# Properties predicted by machine learning for real and hypothetical materials

| formula | space group | method | plasma frequency ωp [eV] |
|---|---|---|---|
| VNi₁₀P₂RuRh₈ | P2₁/m | ML-r2SCAN meta-GGA | 2.9 |
| Ca₆Ag₂Pt₉Au₂ | P6₃mc | ML-r2SCAN meta-GGA | 3.0 |